Surrogate-model predictions

## Fm-3m ThGe(100) on P-3m1 Er2O2Se(01-11)
surrogate r2SCAN+rVV10 results
remark: this method failed a lab check: work of separation
work of separation: 1.1 J/m2

## P6_3/mmc PdTe(10-10) on Cmcm HfGe2(021)
surrogate r2SCAN+rVV10 results
work of separation: 1.35 J/m2